compound, symmetry, system, theory, remark, result
Tl4CeTe4, #12, -, ML-HSE, -, ε_inf 10.8
Na3Rh4Ga4, #217, -, ML-r²SCAN, -, bulk modulus B0 90 GPa
NiTaNbO6, #146, -, ML-r2SCANh, -, formation energy from the elements -2.66 eV atom⁻¹
NiCuAl2, #225, -, ML-r²SCAN, -, estimated energy gap 0.00 eV
film of amorphous Ga0.7La0.3O1.29N0.14 on 4H-SiC, -, -, ML-r2SCAN with hybrid band edges, a learned potential made the glass; this method failed a lab check, electron tunneling barrier -0.32 eV
C6H20I4N2O2Pb, #14, -, ML-HSE, -, estimated energy gap 2.69 eV
Y3Sb2Te, Immm, -, ML-PBEsol + SOC, -, electron-phonon resistivity at 300 K 19.5 uOhm cm
BeZnTe2, P-4m2, (112) surface, ML-r2SCAN+rVV10, -, ionization potential (IP) 5.49 eV
cubic YN(100)/rhombohedral TeO3(01-12) junction, -, -, ML-r2SCAN+rVV10, this method failed a lab check, ideal work of separation 2.12 J m-2
crystalline MoTa/amorphous HfO2 stack, -, -, ML-r²SCAN, a learned potential made the glass; this method failed a lab check, effective work function (EWF) 3.89 eV
amorphous Fe43Si23Cu34, -, -, ML-r²SCAN, a learned potential made the glass, ΔE_form 0.00 eV atom⁻¹
ZnO(000-1) contacted by Pt, -, -, ML-r2SCAN with HSE06 band edges, this method failed a lab check, n-type SBH 0.45 eV
PbF2(111) with a Cu(111) overlayer, -, -, ML-r2SCAN+rVV10, this method failed a lab check, ideal work of separation 0.65 J m-2
"junction between CaZrO3 and BiGaO3, coherently strained to (001)-oriented Ba0.5Sr0.5TiO3", -, -, an ML model of a dielectric-dependent hybrid + SOC, this method failed a lab check, hole barrier from CaZrO3 into BiGaO3 -1.38 eV
Ta4Ir5As5, #82, -, ML-r²SCAN, -, ε∞ (r2SCAN) 17.0
NiNbO4, #14, -, ML-r2SCAN+U, without LO-TO splitting, highest Γ-point phonon frequency 823 cm^-1
graphite-type C(0001) with a Ce(111) overlayer, -, -, ML-r2SCAN+rVV10, this method failed a lab check, ideal work of separation 1.08 J m-2
cubic Ag(110)/cubic MgRh2O4(100), -, -, ML-r2SCAN+rVV10 with HSE06 band edges, this method failed a lab check, n-type SBH 1.78 eV
single-layer BiOBr/CuZn(110), -, -, ML-r2SCAN+rVV10, -, ideal work of separation (unrelaxed) 0.31 J m-2
V, #194, Ga as a dilute alloying solute, ML-r²SCAN, -, solution enthalpy referenced to the pure solute element -0.98 eV
Ta(110) on YAlO3(001) (orthorhombic perovskite structure), -, -, ML-r2SCAN+rVV10 with HSE06 band edges, -, n-type SBH 2.88 eV
AgBiTe2, P21, -, ML-r2SCAN+rVV10, -, hole effective mass mp* 0.45 m_e
Ag6As4S9, P1, -, ML-r2SCAN+rVV10, -, bulk modulus B0 38.2 GPa
Li12La3As7, #1, aluminum substituting for arsenic (Al_{As}), ML-HSE, further charges may be stable, trap level Et − Ev (+1/0) 0.27 eV